Calculated results with some random noise added

{"formula": "o-HfO₂", "sg": "Pca2₁, orthorhombic", "case": "Zr substitutional on Hf paired with a Sr substitutional on Hf (ZrHf–SrHf)", "xc": "approximate HSE06", "remark": "the host may rearrange around Sr_Hf–Zr_Hf(+2); the host may rearrange around Sr_Hf–Zr_Hf(+1)", "transition level above valence band (+2/+1) [eV]": 0.35}